Rough figures, taken from calculations and perturbed at random

Within approximate DFT-HSE06, interstitial molybdenum diffusion in zinc-blende indium phosphide (singly positive, unpaired electrons: 5) (remark: The test that the top is a first-order saddle didn't settle) is found to have a three-dimensional migration energy of 1.26 eV.

Diffusion of the Fe_B-Va_B complex in zinc-blende boron nitride (triply negative, unpaired electrons: 1) was studied in approximate DFT-HSE06, where its three-dimensional migration energy equals 4.79 eV.

Interstitial iron diffusion in zinc-blende cadmium telluride (doubly positive, unpaired electrons: 4) was studied in approximate DFT-r2SCAN (remark: The search reached its limit of time before it had tried every likely hop, so a lower path is likelier than usual), where its three-dimensional migration energy equals 0.09 eV.

Interstitial platinum diffusion in α-quartz germania (net charge 0) was studied in approximate DFT-r2SCAN, where its E_m along [0 0 1] equals 1.18 eV.